Output of a DFT surrogate for real and hypothetical materials (not calculations):

ML-r2SCAN+rVV10 with HSE06 band edges run on In₄Sn₃O₁₂(001)/BeO(112̄0) junction finished: Ev(In₄Sn₃O₁₂) - Ev(BeO) = 0.14 eV
ML-r2SCAN+rVV10 with HSE06 band edges run on P4mm BaTiO3(100) on I-42d CuGaS2(101) finished: Ev(BaTiO₃) - Ev(CuGaS₂) = -1.86 eV
ML-r2SCAN+rVV10 with HSE06 band edges run on SrTiN₂(001)/InGaN₂(100) [wurtzite (11-20)] junction finished: Ev(SrTiN₂) - Ev(InGaN₂) = -0.32 eV
ML-r2SCAN+rVV10 with HSE06 band edges run on MgAl₂O₄(110)/CuBSe₂(103) junction finished: Ev(MgAl₂O₄) - Ev(CuBSe₂) = -3.48 eV
ML-r2SCAN+rVV10 with HSE06 band edges run on SnSe(100) (Pnma)/BaAu₂O₄(112) junction finished: Ev(SnSe) - Ev(BaAu₂O₄) = 1.30 eV
ML-r2SCAN+rVV10 with HSE06 band edges run on Se(101̄0)/SiC(111)B (F4̄3m) junction finished: Ev(Se) - Ev(SiC) = 1.14 eV
ML-r2SCAN+rVV10 with HSE06 band edges run on Mg₂Ge(110)/cubic PbTiO₃(110) junction finished: Ev(Mg₂Ge) - Ev(PbTiO₃) = 2.61 eV
ML-r2SCAN+rVV10 with HSE06 band edges run on Bi₂In₄S₉(001)/Te₂O₅(001) junction finished: Ev(Bi₂In₄S₉) - Ev(Te₂O₅) = 1.92 eV
ML-r2SCAN+rVV10 with HSE06 band edges run on P-4m2 AlInP2(100) [zincblende (110)] on Fm-3m Li2Se(110) finished: Ev(AlInP₂) - Ev(Li₂Se) = 1.18 eV
ML-r2SCAN+rVV10 with HSE06 band edges run on GeSb₂Te₄(0001)/PbSe(100) junction finished: Ev(GeSb₂Te₄) - Ev(PbSe) = -0.12 eV
ML-r2SCAN+rVV10 with HSE06 band edges run on RuGe(100)/Sm₂O₂Se(011̄1) junction (remark: 4f levels left out) finished: Ev(RuGe) - Ev(Sm₂O₂Se) = 1.16 eV
ML-r2SCAN+rVV10 with HSE06 band edges run on AlGa₃N₄(010) [wurtzite (11-20)]/Gd₂Sn₂O₇(110) junction (remark: 4f levels left out) finished: Ev(AlGa₃N₄) - Ev(Gd₂Sn₂O₇) = 1.31 eV
ML-r2SCAN+rVV10 with HSE06 band edges run on MgMoN₂(0001)/tetragonal GeO₂(110) junction finished: Ev(MgMoN₂) - Ev(GeO₂) = 3.90 eV
ML-r2SCAN+rVV10 with HSE06 band edges run on Ag₃PS₄(100)/Bi₂Se₃(0001) junction finished: Ev(Ag₃PS₄) - Ev(Bi₂Se₃) = 0.06 eV
ML-r2SCAN+rVV10 with HSE06 band edges run on SrTiO₃(100)/rhombohedral GeTe(112̄0) junction finished: Ev(SrTiO₃) - Ev(GeTe) = -2.67 eV
ML-r2SCAN+rVV10 with HSE06 band edges run on Gd₃NbO₇(111)/SrF₂(110) junction (remark: 4f levels left out) finished: Ev(Gd₃NbO₇) - Ev(SrF₂) = 3.23 eV